Properties predicted by machine learning for materials that may not exist (not simulated directly)

* amorphous Nb50Mg26N24 oxide: ML-r2SCAN+rVV10 (remark: a learned potential made the glass) Young's modulus 77 GPa
* wolfram in Pm-3n, dilute-limit Mn incorporation: ML-DFT (r2SCAN) heat of solution from its element 0.48 eV
* InSc₅ in C2/m: ML-DFT (r2SCAN) predicted band gap 0.00 eV
* Sr3Co2Sn7 in Cmmm, (101) surface: ML-DFT (r2SCAN) work function 3.62 eV
* TiSi₂ (010) (Cmcm) covered by Ti₅Si₄ (001) (P4₁2₁2): ML-r2SCAN+rVV10 (remark: this method failed a lab check) work of separation 3.68 J/m²
* TcCr₃Ba₇O₁₅ in P3m1: ML-r2SCAN and HSE06 electronic permittivity 4.28
* Y₃Ba gate electrode on amorphous ZrO₂: ML-DFT (r2SCAN) (remark: a learned potential made the glass) unrelaxed work of separation 3.93 J/m²
* BiLiS₂ in Pmc2₁: ML-hybrid DFT (HSE06) predicted band gap 1.95 eV
* Cd₂PI in I-43m: ML-r2SCAN+rVV10 predicted band gap 1.70 eV
* FFe₄ in I4/m: ML-DFT (r2SCAN) predicted band gap 0.00 eV
* CdTe (110) (F-43m) covered by TaN (10-11) (P-6m2): ML-r2SCAN+rVV10 (remark: this method failed a lab check) work of separation 2.07 J/m²
* CoFe₂Sc₂Y₂Si₂B in Cm: ML-DFT (r2SCAN) predicted band gap 0.00 eV